Surrogate-model predictions

## monoclinic Ta6S(10-1) on a hexagonal BaAg5(11-21) substrate
surrogate r2SCAN+rVV10 results
work of separation: 2 J/m²

## Pm-3m LuMg(111) on P63mc AlN(0001)A
surrogate r2SCAN+rVV10 results
remark: this method failed a lab check: work of separation
work of separation: 3.8 J/m²

## R-3m Bi(01-15) on Cmcm BaPd(010)
surrogate r2SCAN+rVV10 results
work of separation: 1.1 J/m²

## tetragonal MnGa(001) on a cubic HoHg(100) substrate
surrogate r2SCAN+rVV10 results
work of separation: 2.8 J/m²

## cubic Ni3Si(100) on an orthorhombic NiB(110) substrate
surrogate r2SCAN+rVV10 results
work of separation: 4.3 J/m²

## Pnnm In4Se3(010) on Fm-3m SrS(100)
surrogate r2SCAN+rVV10 results
work of separation: 0.3 J/m²

## rhombohedral RbDyO2(0001) on a tetragonal GeO2(100) substrate
surrogate r2SCAN+rVV10 results
work of separation: 0.5 J/m²

## cubic Fe(110) on a hexagonal Hf3Al3C5(0001) substrate
surrogate r2SCAN+rVV10 results
work of separation: 3.4 J/m²

## interface between Ce(001) and Al-terminated 211 MAX-structured V2AlC(0001)
surrogate r2SCAN+rVV10 results
remark: this method has passed no lab check, and failed one on pairs that react
work of separation: 2.6 J/m²

## hexagonal MoP(0001) on a rhombohedral MoB2(01-12) substrate
surrogate r2SCAN+rVV10 results
work of separation: 4.7 J/m²

## interface between K(110) and GeO2(0001) (quartz type)
surrogate r2SCAN+rVV10 results
remark: this method failed a lab check: a work of adhesion's change between two substrates
work of separation: 0.9 J/m²

## cubic PdAs2(111) on a tetragonal CuPN2(100) substrate
surrogate r2SCAN+rVV10 results
remark: this method failed a lab check: work of separation
work of separation: 2.1 J/m²

## P63/mcm Sc5Si3(10-10) on Pnma BaCl2(100)
surrogate r2SCAN+rVV10 results
remark: this method failed a lab check: work of separation
work of separation: 0.9 J/m²

## P63/mmc Cr2AlC(0001) on P42/mnm MoO2(101)
surrogate r2SCAN+rVV10 results
work of separation: 3.6 J/m²

## hexagonal Tl(10-10) on a monoclinic Te2O5(001) substrate
surrogate r2SCAN+rVV10 results
remark: this method failed a lab check: work of separation
work of separation: 1 J/m²

## orthorhombic SrNbO3(010) on a tetragonal YSi2(001) substrate
surrogate r2SCAN+rVV10 results
work of separation: 2.3 J/m²

## orthorhombic FeAl6(001) on a hexagonal LiO(10-10) substrate
surrogate r2SCAN+rVV10 results
remark: this method failed a lab check: work of separation
work of separation: 4.2 J/m²

## cubic TmIn3(100) on a cubic PaAs(100) substrate
surrogate r2SCAN+rVV10 results
work of separation: 1.6 J/m²

## tetragonal AlInAs2(100) [zincblende (110)] on a rhombohedral Ba3Nb2O8(01-12) substrate
surrogate r2SCAN+rVV10 results
work of separation: 1.4 J/m²

## Pm-3m ScPd3(110) on I4/mmm Gd2BiO2(001)
surrogate r2SCAN+rVV10 results
work of separation: 3.2 J/m²

## C2/m Ga2O3(100) on P4/nmm BiOF(001)
surrogate r2SCAN+rVV10 results
work of separation: 0.5 J/m²

## cubic TiRe(110) on a cubic ZnTe(110) substrate
surrogate r2SCAN+rVV10 results
remark: this method failed a lab check: work of separation
work of separation: 2.3 J/m²

## P4/nmm SrTiN2(001) on Fm-3m Na2S(111)
surrogate r2SCAN+rVV10 results
work of separation: 0.7 J/m²

## P4/nmm CaHBr(001) on Fm-3m NaCl(100)
surrogate r2SCAN+rVV10 results
work of separation: 0.3 J/m²